formula & space group & case & functional & four phonon percent of heat carrying phonons scattering \\
\hline
Sr2GaAsSe5 & Cmc21 & at 300 K & ML-r2SCAN+rVV10 & 11.0 \\
monoclinic Dy$_{2}$Mn$_{6}$Cr$_{4}$PtO$_{18}$ & C2/c & absolute temperature 300 K & ML-r2SCAN+U & 6.9 \\
ZrAlAg3Te7I8 & P-1 & at 300 K & ML-r2SCAN+rVV10 & 18.8 \\
orthorhombic Ba$_{2}$Cu$_{3}$O$_{5}$ & Cmmm & absolute temperature 300 K & ML-DFT (r2SCAN) & 5.8 \\
CuAl(SO4)2 & C2/m & at 300 K & ML-DFT (r2SCAN) & 27.2 \\
triclinic Ba$_{3}$Sr$_{5}$Ca$_{2}$Sn$_{5}$ & P$\bar{1}$ & absolute temperature 300 K & ML-DFT (r2SCAN) & 9.5 \\
AgCrS2 & P-3m1 & at 300 K & ML-DFT (r2SCAN) & 28.4 \\
orthorhombic BaCa$_{2}$Sc$_{3}$Ag$_{3}$Te$_{6}$Se$_{3}$ & Cmcm & absolute temperature 300 K & ML-r2SCAN+rVV10 & 14.2 \\
monoclinic CaAlF$_{5}$ & C2/c & absolute temperature 300 K & ML-DFT (r2SCAN) & 23.1 \\
monoclinic NaAsS$_{2}$ & P2$_{1}$/c & absolute temperature 300 K & ML-r2SCAN+rVV10 & 11.6 \\
tetragonal Nd$_{2}$Zr$_{2}$O$_{5}$Se$_{2}$ & I4/mmm & absolute temperature 300 K & ML-DFT (r2SCAN) & 7.5 \\
monoclinic Ag$_{2}$Al$_{2}$TeSe$_{3}$ & C2 & absolute temperature 300 K & ML-DFT (r2SCAN) & 28.7 \\